A fitted model's guesses for possibly hypothetical materials (not simulated directly)

Within ML-HSE06, the point defect Mg_Er in TbErAg2Se4 (space group Cmm2) (remark: further charges may be stable; 4f levels left out) is found to have a transition level above valence band (0/-1) of 0.01 eV. The point defect Li_As in Li3Be3GaAs4 (space group P3m1) was studied in ML-HSE06 (remark: further charges may be stable), where its transition level above valence band (0/-1) equals 0.43 eV. The point defect Y_Hf in zircon-type HfSiO4 was studied in ML-PBE0 (remark: further charges may be stable), where its transition level above valence band (0/-1) equals 0.77 eV. The point defect Hf_Nb in Ag3NbS4 (space group P-43m) was studied in ML-DD-RSH-CAM (remark: further charges may be stable), where its transition level above valence band (0/-1) equals 0.68 eV. The point defect F_S in CdZnS2 (space group Pna21) was studied in ML-HSE06 (remark: further charges may be stable), where its transition level above valence band (0/-1) equals 2.40 eV. The point defect Zr_Y in YCuSe2 (space group C2/m) was studied in ML-DD-RSH-CAM (remark: further charges may be stable), where its transition level above valence band (0/-1) equals 2.17 eV. Within ML-HSE06, the point defect Be_B in BPO4 (space group I222) (remark: further charges may be stable) is found to have a transition level above valence band (0/-1) of 1.14 eV. Within ML-HSE06, the point defect As_O in TlB2O4F (space group Pm-3) (remark: further charges may be stable) is found to have a transition level above valence band (0/-1) of 2.83 eV. Within ML-r2SCAN with HSE06 band edges, the point defect Sn_In in In2Se3 (space group I41/amd) (remark: further charges may be stable) is found to have a transition level above valence band (0/-1) of 1.17 eV. Within ML-HSE06, the point defect N_O in Bi2TeO6 (space group Cmce) (remark: further charges may be stable) is found to have a transition level above valence band (0/-1) of 1.51 eV. The point defect Zr_Pr in CsPr(SO4)2 (space group Pnna) was studied in ML-r2SCAN with HSE06 band edges (remark: further charges may be stable; 4f levels left out), where its transition level above valence band (0/-1) equals 6.70 eV. Within ML-HSE06, the point defect Cu_S in NaBa2Cu3S5 (space group C2/m) (remark: further charges may be stable) is found to have a transition level above valence band (0/-1) of 1.15 eV. Within ML-DD-RSH-CAM, the point defect Li_Sr in Sr2Ga2O5 (space group Ima2) (remark: further charges may be stable) is found to have a transition level above valence band (0/-1) of 1.56 eV. Se on Sc's site in Sr2Sc2O5 (space group Imma) was studied in ML-HSE06 (remark: further charges may be stable), where its transition level above valence band (0/-1) equals 2.13 eV. The point defect N_S in LiBiSnS4 (space group P4/nnc) was studied in ML-r2SCAN with HSE06 band edges (remark: further charges may be stable), where its transition level above valence band (0/-1) equals 0.61 eV. Within ML-r2SCAN+rVV10 with HSE06 band edges, the point defect C_F in C12H10FN3O (space group P21) (remark: further charges may be stable) is found to have a transition level above valence band (0/-1) of 2.54 eV.